These notes report only estimates from a machine-learned model of what the named methods would give, not calculations or measurements. Some random noise has been added.

The estimated HSE06 functional places the pair binding energy (> 0 is attractive) for neutral pair from neutral constituents for Cu_i-H_O in ceria (cerium dioxide) at 1.9 eV.
When a monovacancy with two Be and two S substituted in its first shell in diamond cubic Si (Fd-3m) is treated with estimated HSE06, the total binding energy (neutral cluster relative to all its separate neutral parts, positive if bound) is 8.7 eV.
For reference, the estimated HSE06 association energy (neutral defects, energy cost of separating the pair) for vanadium incorporated on the germanium sublattice adjacent to a sulfur interstitial defect in zinc blende Si0.5Ge0.5 (compositionally ordered alloy) is about 2.25 eV.
Modelling Ni(111) deposited over F impurities at 2.3e14 cm⁻² on LaOBr(001) (remark: not checked against measurements) with estimated r2SCAN, one finds that the relaxed work of separation (impurity left on the energetically preferred surface) is 0.6 J m⁻².
This section concerns the Au/SiGe(001) heterointerface hosting Zn at an interstitial site (remark: an idealized interface), whose interfacial dopant segregation energy in estimated r2SCAN is about -2.9 eV.
In this work, the solute segregation energy (energy with the dopant at its preferred interface site less that with it in the semiconductor) for Al on the Si sublattice at the boundary between SiGe(110) and a film of Cu (remark: an idealized interface) at the estimated r2SCAN level is -1.1 eV.
Estimated HSE06 | an In–vacancy defect pair (In_Ti–V_Ti) in rutile TiO2 | complex binding energy (positive means attraction) for neutral defects | -1.3 eV
The predicted interfacial segregation energy (energy at the preferred interface site, taking the semiconductor interior as zero) for a single vanadium interstitial at the interface between ScGa2 (relaxed from COD 1523235) and Si(001) (remark: an idealized interface), using estimated r2SCAN, is about -1.90 eV.
Note that the estimated r2SCAN impurity-modified work of separation for an overlayer of Pt(111) on IrO2(110) with 8.8 atoms/nm² of Cl at the buried interface (remark: not checked against measurements) is 0.7 J m⁻².
The table lists the estimated r2SCAN work of adhesion (energy per area to part the interface into relaxed surfaces, leaving the impurity where the energy is lower) for Re(0001) bonded to Ta-terminated Ta2B(001) with 4.0 S atoms per square nanometre in between (remark: not checked against measurements) as 3.0 J m⁻².
Entry for the Li interstitial sitting between the HfGe film and the Si(110) surface (remark: an idealized interface): estimated r2SCAN energy of segregation (dopant at the optimal interface site minus dopant in the semiconductor) = -0.6 eV.
[estimated HSE06] The binding energy (positive if they attract) (between neutral defects) for Y on Si's site next to interstitial F in diamond cubic Si (Fd-3m) is 2.11 eV.
We consider a substitutional vanadium impurity complexed with a substitutional As impurity in α-germanium, for which the estimated HSE06 binding energy E_b (neutral defects, > 0 is attractive) is 1.1 eV.
For the Ga-on-Si substitution sitting between the NiGa (CsCl type) film and the SiGe(001) surface (remark: an idealized interface), the dopant segregation energy expected from estimated r2SCAN is -0.7 eV.
As for Na(110) bonded to SrF2(111) with H at an areal density of 7.0 nm^-2 in between (remark: not checked against measurements), the relaxed separation work (lower of the values for leaving the impurity on the film or on the substrate) with estimated r2SCAN comes out at about 0.7 J m⁻².
According to estimated r2SCAN, the relaxed adhesion energy (work per area to split the interface, minimized over which surface keeps the impurity) for a film of Ru(0001) on B-terminated HfB2(0001) with O impurities at 5.0e14 cm⁻² at the interface (remark: not checked against measurements) equals 1.9 J m⁻².
